Surrogate-model predictions

ML-HSE06 gives Zr on interstitial sites carrying total charge +4 in hexagonal La2O3 a rate-limiting migration barrier of 1.68 eV.

estimated HSE06 gives the -1 state of As substituting O and migrating via a O vacancy in monoclinic HfO2 a hopping barrier for long-range diffusion of 3.29 eV.

estimated r2SCAN predicts that Pt atom at an interstitial site with charge 0 in SnO (tetragonal) has a hopping barrier for long-range diffusion of 0.91 eV.

ML-HSE06 gives C on O's site next to interstitial Li in quartz (SiO2) (space group P3221) (remark: shallow levels aren't counted) a transition level above valence band (+1/0) of 3.28 eV.

surrogate HSE06 gives the In_Hf-Mg_Hf complex in Hf0.5Zr0.5O2 in hafnia's polar orthorhombic form, with Hf and Zr in alternate (001) planes (remark: shallow levels aren't counted) a +1/0 thermodynamic level (from VBM) of 0.68 eV.

surrogate HSE06 predicts that Ag on Zn's site next to P on Zn's site in zinc-blende ZnS (space group F-43m) has a binding energy (attraction positive) for Ag_Zn(0) + P_Zn(+1) → Ag_Zn–P_Zn(+1) of 0.35 eV.

estimated HSE06 gives Sn on the Ge sublattice paired with the Sb_Ge substitutional defect at nearest-neighbour distance in rutile GeO2 a binding energy when E_F lies at the valence band's top of -0.05 eV.

estimated HSE06 gives a complex of a Be atom occupying a C site and interstitial Cu in C (space group Fd-3m) (remark: shallow levels aren't counted) a ε(0/-1) above the valence band maximum of 1.53 eV.

ML-predicted r2SCAN gives N(i)^+3 in rock-salt MgO a migration barrier of 1.33 eV.

ML-estimated HSE06 gives a complex of a vacancy left by a missing Si atom and a single Sc atom replacing Si at nearest-neighbour separation in diamond cubic Si (space group Fd-3m) (remark: shallow levels aren't counted) a ε(+1/0) above the valence band maximum of 0.17 eV.

estimated HSE06 predicts that Mn on Ga's site next to interstitial K in wurtzite GaN (space group P63mc) (remark: shallow levels aren't counted) has a ε(+2/+1) − E_V of 0.41 eV.

estimated HSE06 predicts that the 1NN complex of a single Mo atom replacing Y with substitutional N on the O site in cubic Y2O3 (space group Ia-3) has an association energy for Mo_Y(+2) + N_O(-1) → Mo_Y–N_O(+1) of 1.8 eV.

ML-HSE06 gives Be substituting for Ga paired with substitutional Ni on the Ga site at nearest-neighbour distance in zinc-blende GaP (space group F-43m) (remark: shallow levels aren't counted) an energy of the -1/-2 transition above the valence band top of 0.73 eV.

ML-predicted HSE06 gives one Li atom in an interstitial position and an empty W lattice site on neighbouring sites in 2H-WSe2 (remark: shallow levels aren't counted) a E(-1/-2) − E_VBM of 0.88 eV.

ML-predicted HSE06 predicts that Ga occupying one Ti site and Ge on the Ti sublattice side by side in rutile TiO2 has a binding energy (positive if they attract) (Ga_Ti(0) + Ge_Ti(0) → Ga_Ti–Ge_Ti(0)) of 0.01 eV.

ML-estimated HSE06 gives the B_Al-Fe_Al complex in w-AlN a binding energy (positive if they attract) (between neutral defects) of 0.15 eV.

surrogate HSE06 gives interstitial Mn with the Mg_Zr substitutional defect as its nearest neighbour in monoclinic ZrO2 a charge-conserving binding energy for Mg_Zr(0) + Mn_i(+3) → Mg_Zr–Mn_i(+3) of 1.62 eV.

ML-predicted HSE06 predicts that a complex of an empty In lattice site and Hf at a site normally held by In at nearest-neighbour separation in bixbyite In2O3 (space group Ia-3) (remark: shallow levels aren't counted) has a transition level below conduction band (+2/+1) of 2.11 eV.

ML-predicted r2SCAN gives Mo_Ga–V_Ga pair, q = -2 in GaSb (zinc-blende) a migration barrier of 1.9 eV.

ML-predicted HSE06 predicts that O substituting for N paired with a Se_N substitution in cubic BN has an equilibrium binding energy at the valence band's top of -0.77 eV.

ML-predicted HSE06 predicts that the Zn_Ti-Cl_i pair in tetragonal SrTiO3 (remark: shallow levels aren't counted) has a +1/-1 transition level relative to the CBM (downward) of 2.58 eV.

ML-estimated HSE06 gives Be in place of one C atom paired with F replacing a C atom in 4H-SiC a E_B (neutral) of 4.32 eV.

ML-estimated HSE06 gives Si on the Al sublattice directly beside one Sc atom in place of a host Al atom in α-Al2O3 (remark: shallow levels aren't counted) a ε(-1/-3) above the valence band maximum of 7.75 eV.

surrogate HSE06 gives the 1NN complex of one Sr atom in place of a host Sc atom with substitutional Re on the Sc site in cubic Sc2O3 (remark: shallow levels aren't counted) an energy of the +3/+2 transition above the valence band top of 0.02 eV.